SrF2 (Pnma), at 300 K / ML-r2SCAN+rVV10 / lattice thermal conductivity κ_pure of isotopically pure material 2.9 W/m-K
monoclinic Dy4B6S15 (C2/c), calculated at 300 K / ML-r2SCAN / lattice thermal conductivity κ_pure of isotopically pure material 1.4 W/m-K
triclinic K4Al2Ga3As6 (P-1) / ML-r2SCAN+rVV10 / lattice contribution to the thermal conductivity at room temperature (directional average, single isotope per element, r2SCAN + BTE) 1.6 W/m-K
rhombohedral K3Sc3ZrS8 (R-3m), calculated at 300 K / ML-r2SCAN / lattice thermal conductivity κ_pure of isotopically pure material 2.8 W/m-K
mullite-type Ga4Bi2O9 / ML-r2SCAN / lattice contribution to the thermal conductivity at room temperature (directional average, single isotope per element, r2SCAN + BTE) 4 W/m-K
Sr3Rh(CN)3 (P63/m) / ML-r2SCAN / lattice contribution to the thermal conductivity at room temperature (directional average, single isotope per element, r2SCAN + BTE) 1.6 W/m-K
triclinic TbGeSe2S (P-1) / ML-r2SCAN / lattice contribution to the thermal conductivity at room temperature (directional average, single isotope per element, r2SCAN + BTE) 1.7 W/m-K
orthorhombic SrLaAlO4 (P2_12_12_1), calculated at 300 K / ML-r2SCAN / lattice thermal conductivity κ_pure of isotopically pure material 2.6 W/m-K
tetragonal HgCd4Se5 (I-4), temperature: 300 / ML-r2SCAN+rVV10 / lattice contribution to the thermal conductivity at room temperature (directional average, single isotope per element, r2SCAN + BTE) 1.3 W/m-K
orthorhombic AgScGeS3 (Pnma) / ML-r2SCAN / lattice contribution to the thermal conductivity at room temperature (directional average, single isotope per element, r2SCAN + BTE) 1.1 W/m-K
orthorhombic GaAl4As5 (Imm2) / ML-r2SCAN+rVV10 / lattice contribution to the thermal conductivity at room temperature (directional average, single isotope per element, r2SCAN + BTE) 46 W/m-K
orthorhombic LaAlP2 (Fmmm) / ML-r2SCAN / lattice contribution to the thermal conductivity at room temperature (directional average, single isotope per element, r2SCAN + BTE) 3 W/m-K
Sc2S3 (C2/m), at 300 K / ML-r2SCAN / lattice thermal conductivity κ_pure of isotopically pure material 5 W/m-K
tetragonal AgBi4F13 (I-4) / ML-r2SCAN / lattice contribution to the thermal conductivity at room temperature (directional average, single isotope per element, r2SCAN + BTE) 1.1 W/m-K
monoclinic Pb7Y4Te11Se2 (C2/m) / ML-r2SCAN+rVV10 / lattice contribution to the thermal conductivity at room temperature (directional average, single isotope per element, r2SCAN + BTE) 0.8 W/m-K
cubic TbGdYAtSe4 (P23), temperature: 300 / ML-r2SCAN+rVV10 / lattice contribution to the thermal conductivity at room temperature (directional average, single isotope per element, r2SCAN + BTE) 0.9 W/m-K
CaLa2O4 (I-42d), at 300 K / ML-r2SCAN / lattice thermal conductivity κ_pure of isotopically pure material 2.4 W/m-K
hexagonal Na8ZrV2O11 (P6_3cm) / ML-r2SCAN / lattice contribution to the thermal conductivity at room temperature (directional average, single isotope per element, r2SCAN + BTE) 1.9 W/m-K
tetragonal CuMg2SiO4 (I-42m) / ML-r2SCAN+rVV10 / lattice contribution to the thermal conductivity at room temperature (directional average, single isotope per element, r2SCAN + BTE) 5 W/m-K
orthorhombic K2Te (Pnma), calculated at 300 K / ML-r2SCAN+rVV10 / lattice thermal conductivity κ_pure of isotopically pure material 0.6 W/m-K
monoclinic NaSn2IBr4 (C2/m), calculated at 300 K / ML-r2SCAN+rVV10 / lattice thermal conductivity κ_pure of isotopically pure material 0.6 W/m-K
Al3LuO6 (R-3), at 300 K / ML-r2SCAN / lattice thermal conductivity κ_pure of isotopically pure material 8 W/m-K
triclinic Lu7InAg8Te2Se14 (P-1), calculated at 300 K / ML-r2SCAN / lattice thermal conductivity κ_pure of isotopically pure material 0.6 W/m-K
orthorhombic CsK2AlS3 (Pmm2), calculated at 300 K / ML-r2SCAN+rVV10 / lattice thermal conductivity κ_pure of isotopically pure material 0.7 W/m-K